Estimates, from a fitted model

Columns: ML-estimated specific resistance [μΩ cm]; ML-estimated formation energy [eV/atom]; ML-estimated characteristic Debye temperature [K]
osmium arsenide Os2As: 120, 0.05, 330
sodium carbide Na24C136: 12, 0.02, 590
BSn: 27, 0.05, 380
NaMn8AlSi14Ge: 190, -0.29, 590
Ce2BiRh: 200, -0.9, 150
nickel palladium germanide NiPdGe: 34, -0.44, 300
CaCd0.94Mg0.06Ge: 100, -0.49, 290
strontium tungsten nitride Sr3W2N6: 100, -1.0, 340
NiFe3Mo: 68, -0.01, 440
TbB4Ni: 49, -0.62, 660
EuTePt: 170, -1.3, 190
Ca3Pd4Mg13 intermetallic: 15, -0.37, 320
BaAg2Ga9: 37, -0.24, 250
Sc(AlIr)2: 37, -0.9, 300
praseodymium rhodium cobalt silicide PrRh1.2Co0.8Si2: 48, -0.9, 380
Al9BaTa2 intermetallic: 46, -0.27, 410
ytterbium rhodium silicide YbRh3Si: 75, -0.8, 290
HfCu intermetallic: 29, -0.19, 250
Ni3Te4: 45, -0.25, 240
Cs0.5Rb1.5 intermetallic: 23, -0.02, 50
SrLu2InBPt3: 69, -0.9, 220
GePRh: 130, -0.55, 440
Ce3In0.7Al0.3C0.934N0.025: 180, -0.50, 220
vanadium silicide VSi: 58, -0.52, 650